This document contains no calculations or measurements, only machine-learned estimates of what each named method would give. Some random noise has been added.

For the dopant segregation energy (best interface site relative to the semiconductor interior, negative if the interface is preferred) for the Zr interstitial sitting between the amorphous Al0.6Si0.4O1.7 film and the Si(001) surface (remark: an idealized interface; a learned potential made the glass), the ML-estimated r2SCAN value is about -0.1 eV.
The ML-estimated r2SCAN prediction for the interface segregation energy (referenced to the dopant inside the semiconductor, negative if the best interface site attracts it) of As at a site normally held by Si located at the Si(001)/YIr boundary (remark: an idealized interface) is about -1.5 eV.
Q: What is the ML-estimated HSE06 vacancy-dopant cluster binding energy (amount by which the neutral cluster lies below all its isolated neutral parts) for the dopant-decorated vacancy Te2C2V in germanium? A: 5.8 eV.
Modelling interstitial Cu at the interface of BaGe6 on Si(001) (remark: an idealized interface) with ML-estimated r2SCAN, one finds that the segregation energy (minimum dopant energy over interface sites minus its energy within the semiconductor) is -1.77 eV.
Using ML-estimated r2SCAN, we find that the minimum segregation energy (interface minus semiconductor interior, at the most favourable site) for interstitial Mn at an interface site in the CuAl (relaxed from COD 9017528)/Si(111) stack (remark: an idealized interface) is about -2.5 eV.
Method: ML-estimated HSE06; property: defect binding energy (pair and separate parts all uncharged, positive means bound); structure: rock-salt MgO containing a vacancy on the O sublattice and Mn on the Mg sublattice as nearest neighbours; value: 1.5 eV.
Next is the Ag(111)/LaScO3(001) (orthorhombic perovskite structure) junction incorporating an amount of N equivalent to 0.40 ML (remark: this method failed a lab check: a work of adhesion's change between two substrates), where ML-estimated r2SCAN+rVV10 puts the relaxed adhesion energy (work per area to split the interface, minimized over which surface keeps the impurity) at about 0.8 J/m2.
Turning to an extra Al atom between lattice sites trapped by a monovacancy with one N substituted in its first shell in Si (Fd-3m), the ML-estimated HSE06 trap binding energy (last interstitial only, all species neutral, positive if trapped) amounts to about 5.4 eV.
With ML-estimated HSE06, the association energy (energy released on pairing, with all species neutral) for the Sb_O substitutional defect immediately neighbouring the Sb_O substitutional defect in SnO2 is about -0.23 eV.
For C on a host lattice site at an interface site in the TiNiGa (relaxed from COD 1522447)/Ge(110) stack (remark: an idealized interface), the best-site segregation energy at the ML-estimated r2SCAN level of theory is about -2.7 eV.
